Surrogate-model predictions

## monoclinic HfO2 [P21/c], Ta in place of one Hf atom next to a Co interstitial
ML-predicted HSE06 results
remark: shallow levels aren't counted
0/-1 thermodynamic level (from VBM): 5 eV

## rock-salt magnesia, pair made of B replacing Mg and a vanadium interstitial defect
estimated HSE results
remark: shallow levels aren't counted
transition level above valence band (+4/+3): 2.17 eV

## anatase (TiO2), Br_O-Hf_Ti pair
ML-predicted HSE06 results
remark: shallow levels aren't counted
E_C − ε(+4/+3): 3.04 eV

## β-Ga2O3, first-neighbour pair formed by substitutional B on the Ga site and the V_Ga defect
ML-HSE06 results
neutral-state association energy: 0.42 eV

## 2H-AlN, complex of a Ca_Al substitution and a Na_Al substitution
estimated HSE06 results
remark: shallow levels aren't counted
-1/-2 charge-state transition energy above the VBM: 1.74 eV

## zinc-blende InP, interstitial C next to interstitial Fe
ML-estimated HSE06 results
remark: shallow levels aren't counted
+2/+1 ionization level above the VBM: 0.27 eV

## TiN, vacancy-assisted Al on N sites (with V_N), rock-salt
ML-r2SCAN results
rate-limiting migration barrier: 3.92 eV

## ceria (CeO2) [Fm-3m], manganese atom at an interstitial site beside aluminum on the cerium site
estimated HSE06 results
binding energy (positive if they attract) (Al_Ce(-1) + Mn_i(0) → Al_Ce–Mn_i(-1)): 1.23 eV

## 4H-SiC [P63mc], In on Si's site next to interstitial N
estimated HSE06 results
remark: shallow levels aren't counted
energy of the 0/-1 transition above the valence band top: 1.71 eV

## quartz-type GeO2, first-neighbour pair formed by the Si-on-Ge substitution and one Y atom in place of a host Ge atom
surrogate HSE06 results
remark: shallow levels aren't counted
energy of the 0/-1 transition below the conduction band bottom: 3.52 eV

## zinc-blende ZnTe, Cl on the Te sublattice and S on the Te sublattice side by side
ML-estimated HSE06 results
complex binding energy, Cl_Te(+1) + S_Te(0) → Cl_Te–S_Te(+1): 0.18 eV

## monoclinic ZrO2, Ga on Zr's site next to Na on Zr's site
ML-estimated HSE06 results
remark: shallow levels aren't counted
thermodynamic -2/-4 level above the valence band: 2.15 eV

## α-quartz SiO2, substitutional Al on the Si site in the first coordination shell of a vacant Si site
ML-estimated HSE06 results
remark: shallow levels aren't counted
transition level for 0/-1 relative to the VBM: 2.16 eV

## Si, substitutional Bi dopant adjacent to an interstitial vanadium atom
ML-HSE06 hybrid DFT results
remark: shallow levels aren't counted
transition level ε(+1/0) measured from the VBM: 0.81 eV

## α-Al2O3 [R-3c], Fe_Al substitution beside substitutional fluorine on the oxygen sublattice
ML-HSE06 results
remark: shallow levels aren't counted
thermodynamic charge transition level (+2/+1) from the valence band: 0.63 eV

## β-Si3N4, Sn_Si substitution beside Cd at a Si site
ML-HSE06 results
binding energy (positive if they attract) (Cd_Si(-1) + Sn_Si(0) → Cd_Si–Sn_Si(-1)): 0.04 eV

## MoS2 [P63/mmc], Nb on interstitial sites carrying total charge +1, bulk 2H
surrogate r2SCAN results
kinetic barrier to long-range diffusion: 1.36 eV

## HfZrO4 [Pc], Al substituting for Hf paired with F at an interstitial site at nearest-neighbour distance, an ordered alloy
surrogate HSE06 results
remark: shallow levels aren't counted
charge transition level (0/-2) below the conduction band minimum: 3.81 eV

## zinc-blende AlAs [F-43m], 1NN complex of substitutional Ta on the Al site with S occupying one As site
surrogate HSE06 results
binding energy for S_As(+1) + Ta_Al(0) + e⁻ → S_As–Ta_Al(0): 0.59 eV

## zinc-blende GaAs, Ag substituting for Ga next to one Zn atom in place of a host Ga atom
estimated HSE06 results
remark: shallow levels aren't counted
transition level above valence band (-2/-3): 0.95 eV

## C [Fd-3m], 1NN complex of one O atom in place of a host C atom with an interstitial Cl atom
ML-predicted HSE06 results
binding energy for E_F pinned at the valence band's top: 1.35 eV

## LaAlO3 [R-3c], vanadium migration by the interstitial mechanism, rhombohedral, charge +1
estimated r²SCAN results
migration barrier: 1.66 eV

## crystalline InGaZnO4, with Ga and Zn ordered in rows, nearest-neighbor pair of a lithium interstitial and sulfur in place of one oxygen atom
ML-HSE06 results
remark: shallow levels aren't counted
energy of the +3/+1 transition above the valence band top: 0.82 eV

## Y2O3, interstitial Mn atoms with charge +1, bixbyite
ML-r2SCAN results
rate-limiting migration barrier: 0.91 eV

## TiSi2 [Fddd], vacancy-mediated Se_Si (V_Si partner), C54
ML-predicted r2SCAN results
migration enthalpy: 1.05 eV

## zircon (ZrSiO4), vacancy of Zr next to a vacancy of Zr
ML-predicted HSE06 results
defect-pair binding energy for v_Zr(-4) + v_Zr(-2) → v_Zr–v_Zr(-6): -1.07 eV

## germanium, Zn_Ge-Zn_Ge complex
ML-estimated HSE06 results
binding energy (positive if they attract) (between neutral defects): -0.11 eV

## ZnS, vacancy-mediated Ta_Zn (V_Zn partner) carrying total charge -2, zinc-blende
ML-HSE06 results
energy barrier for diffusion (excluding formation): 1.63 eV

## litharge-type SnO, nearest-neighbour configuration of F at a site normally held by O and a single W atom replacing Sn
surrogate HSE06 results
equilibrium binding energy at mid-gap: -0.35 eV

## CuAu-I ordered InGaAs2 [P-4m2], first-neighbour pair formed by Hf substituting for In and a single Hf atom replacing In, an ordered alloy
ML-HSE06 results
reaction energy gain for Hf_In(+1) + Hf_In(+1) → Hf_In–Hf_In(+2): -0.24 eV

## bulk 2H-WS2, single W vacancy as a nearest neighbour of an interstitial O atom
estimated HSE06 results
remark: shallow levels aren't counted
0/-1 thermodynamic level (from VBM): 0.47 eV